Learned estimates of DFT results:

Calculations on tetragonal CuCaF₄ (I4/mcm) with ML-r2SCAN meta-GGA yield a vibrational contribution to the free energy at 200 K of 36.7 meV per atom.

With ML-r2SCAN meta-GGA, we obtain for triclinic Co₂Na₂Si₄O₁₁ (P1̄) a vibrational contribution to the free energy at 200 K of 76.2 meV per atom.

With ML-r2SCAN+rVV10, we obtain for orthorhombic Y₂Te₂S (Cmc2₁) a vibrational contribution to the free energy at 200 K of -5.1 meV per atom.

With ML-r2SCAN+rVV10, we obtain for ZnN4H8Cl2 (C2/m) a vibrational contribution to the free energy at 200 K of 199.6 meV per atom.

With ML-r2SCAN+rVV10, we obtain for hexagonal Ti₂HfS₃ (P6̄m2) a vibrational contribution to the free energy at 200 K of 37.9 meV per atom.

With ML-r2SCAN meta-GGA, we obtain for FrGdO2 (P63/mmc) a vibrational contribution to the free energy at 200 K of 14.9 meV per atom.

With ML-r2SCAN meta-GGA, we obtain for tetragonal Sc₃Y₁₀Nd₃C₄O₄ (P4/mbm) a vibrational contribution to the free energy at 200 K of 21.9 meV per atom.

With ML-r2SCAN meta-GGA, we obtain for trigonal ZrNaS₂ (P3̄m1) a vibrational contribution to the free energy at 200 K of 18.6 meV per atom.

Calculations on trigonal MgGe₂N₂ (P3̄m1) with ML-r2SCAN meta-GGA yield a vibrational contribution to the free energy at 200 K of 49.6 meV per atom.

Calculations on pyrochlore cadmium niobate with ML-r2SCAN meta-GGA yield a vibrational contribution to the free energy at 200 K of 41.2 meV per atom.

Calculations on orthorhombic RhOF (Pmmn) with ML-r2SCAN+rVV10 yield a vibrational contribution to the free energy at 200 K of 60.7 meV per atom.

With ML-r2SCAN meta-GGA, we obtain for monoclinic In₃As₄RuS₄ (P2₁/c) a vibrational contribution to the free energy at 200 K of 11.3 meV per atom.

With ML-r2SCAN meta-GGA, we obtain for orthorhombic MoBaOF₄ (Pbcm) a vibrational contribution to the free energy at 200 K of 31.1 meV per atom.

Calculations on La3FeGaS7 (Immm) with ML-r2SCAN meta-GGA yield a vibrational contribution to the free energy at 200 K of 11.0 meV per atom.

With ML-r2SCAN+U, we obtain for monoclinic MoNbMnZrLiO₈ (P2₁) a vibrational contribution to the free energy at 200 K of 57.0 meV per atom.

Calculations on tetragonal Hf₄N₅ (I4/m) with ML-r2SCAN meta-GGA yield a vibrational contribution to the free energy at 200 K of 51.6 meV per atom.

Calculations on triclinic CdAgF₆ (P1̄) with ML-r2SCAN meta-GGA yield a vibrational contribution to the free energy at 200 K of 26.9 meV per atom.

With ML-r2SCAN+U, we obtain for trigonal MoFe₂Sr₃O₉ (P3̄m1) a vibrational contribution to the free energy at 200 K of 44.8 meV per atom.

With ML-r2SCAN+U, we obtain for RbCr2HgF8 (C2/c) a vibrational contribution to the free energy at 200 K of 27.4 meV per atom.

Calculations on tetragonal UMgSr₂H₄ (I4/mmm) with ML-r2SCAN meta-GGA yield a vibrational contribution to the free energy at 200 K of 72.2 meV per atom.

With ML-r2SCAN meta-GGA, we obtain for cubic Pd₁₃Sr (Fm3̄c) a vibrational contribution to the free energy at 200 K of -5.1 meV per atom.

Calculations on trigonal Cu₃BiTe₄ (P3̄1m) with ML-r2SCAN meta-GGA yield a vibrational contribution to the free energy at 200 K of -20.2 meV per atom.

With ML-r2SCAN+U, we obtain for monoclinic SrFe₂W₄O₁₂ (P2/m) a vibrational contribution to the free energy at 200 K of 54.7 meV per atom.

Calculations on orthorhombic SnTi₂RaO₆ (Amm2) with ML-r2SCAN meta-GGA yield a vibrational contribution to the free energy at 200 K of 46.0 meV per atom.